# Machine-learning estimates for real and hypothetical materials

Within ML-r2SCAN meta-GGA, Ir2Cu2P (No. 37) is found to have a formation energy of -0.19 eV atom⁻¹.

SrInCu4O8 (I-4m2) was studied in ML-HSE06 hybrid DFT, where its predicted band-gap energy equals 0.49 eV.

SnSi (No. 216) was studied in ML-HSE06 with spin-orbit coupling where it matters, averaged at 300 K, over all directions, where its HSE06 mean hole effective mass mh* equals 0.234 m_0.

Within ML-r2SCAN meta-GGA, Zr5V3Pd4RhPb4 (Imm2) is found to have a bulk modulus B0 of 126 GPa.

Ti2Sn2WMoO14 (No. 2) was studied in ML-PBE0, where its high-frequency dielectric constant equals 4.73.

Within ML-r2SCAN+D3, amorphous germanium-antimony-tellurium (16 at.% Ge, 27 at.% Sb and 57 at.% Te) (remark: a learned potential made the glass) is found to have a formation energy per atom (ΔEf) of 0.02 eV atom⁻¹.

Within ML-r2SCAN meta-GGA, VCoB (No. 62) is found to have a ρ(300 K) of 65 μΩ cm.

Within ML-r2SCAN with HSE06 band edges, a H interstitial defect in AlN (No. 136) (under the most favorable growth conditions for the defect) (remark: further charges may be stable) is found to have a ΔHf (EF = E_VBM + Eg/2) of 2.09 eV.

CsVP2S7 (No. 5) was studied in ML-r2SCAN meta-GGA, where its predicted band-gap energy equals 0.83 eV.

a-Ge28Sr3.8Nb2.4O65.8 was studied in ML-r2SCAN meta-GGA (remark: a learned potential made the glass), where its low-frequency dielectric constant equals 8.0.

AlPt2O6 (No. 136) was studied in ML-r2SCAN meta-GGA, where its ħω_p equals 1.67 eV.

Within ML-r2SCAN+rVV10, a neutral Se vacancy in Zn4Se3Te (No. 31) (Se-rich) is found to have a ΔEf of 3.78 eV.

a Sr2RhZn6(10-10) slab (No. 164) was studied in ML-r2SCAN meta-GGA, where its DFT-r2SCAN adsorption energy of atomic hydrogen equals -0.24 eV.

CsHoO2 (No. 194) was studied in ML-r2SCAN meta-GGA, where its electronic dielectric permittivity εel (r2SCAN meta-GGA) equals 3.88.

Within ML-r2SCAN meta-GGA, RbSmGaH7 (P-1) is found to have a shear modulus G of 12.6 GPa.

ScNb3O8 (No. 115) was studied in ML-r2SCAN meta-GGA, where its formation energy equals -3.00 eV atom⁻¹.

Within ML-r2SCAN meta-GGA, the (010) surface of La3Pd2Si3 (Cmcm) is found to have a work function Φ of 2.71 eV.

Na6TlSb4 (No. 15) was studied in ML-r2SCAN+rVV10, where its bulk modulus B0 equals 24.4 GPa.

Within an ML model of a dielectric-dependent hybrid + spin-orbit coupling, KNbO3/AgTaO3 on KTaO3(001) (remark: this method failed a lab check) is found to have a VBO (KNbO3 − AgTaO3) of -0.43 eV.

Within ML-r2SCAN+rVV10 with HSE06 band edges, Co2MnSi(110) on top of BAs(100) (remark: this method failed a lab check) is found to have an n-type SBH of 1.35 eV.

amorphous Ba53Ti20Ta18B9 oxide was studied in ML-r2SCAN with HSE06's shift (remark: a learned potential made the glass; this method failed a lab check), where its predicted Tauc gap equals 4.88 eV.

the TiSi2–ZnO(10-10) interface was studied in ML-r2SCAN meta-GGA, where its interface energy E_int equals -0.30 J m-2.

A neutral Se vacancy in Pt3Na2Se2 (No. 166) (Se-rich) was studied in ML-r2SCAN meta-GGA, where its ΔEf equals 2.46 eV.

Within ML-r2SCAN meta-GGA, a dilute P solute in La (P63/mmc) is found to have a solution enthalpy referenced to the pure solute element of -2.27 eV.

Within ML-HSE06 + spin-orbit coupling, the Al0.75In0.25P/GaAs heterojunction on a (001) InAs substrate (remark: this method failed a lab check) is found to have a VBO (In0.25Al0.75P − GaAs) of -0.65 eV.

Within ML-r2SCAN meta-GGA, an Y3In4Si5Ir2(100) slab (No. 71) is found to have a work function Φ of 4.18 eV.

Within ML-r2SCAN meta-GGA, amorphous Si57Sr43 oxide (remark: a learned potential made the glass) is found to have a formation energy per atom (ΔEf) of -3.12 eV atom⁻¹.

Within ML-HSE06 hybrid DFT, In2TeSe3 (No. 6) is found to have a predicted band-gap energy of 0.27 eV.

amorphous silicon-arsenic-selenium (6 at.% Si, 9 at.% As and 85 at.% Se) was studied in an ML model of a learned potential, where its ρ equals 3.93 g/cm^3.

NaCaO(OH) (No. 4) was studied in ML-r2SCAN meta-GGA, where its hole effective mass equals 5.5 m_0.

Within ML-r2SCAN with hybrid band edges, amorphous La0.7B0.3O1.5 on GaN (remark: a learned potential made the glass; this method failed a lab check) is found to have a CBO (La0.7B0.3O1.5 − GaN) of 2.17 eV.

The (22-1) surface of Cu2GeSe2S (Cc) was studied in ML-r2SCAN meta-GGA, where its surface energy per unit area equals 0.39 J m-2.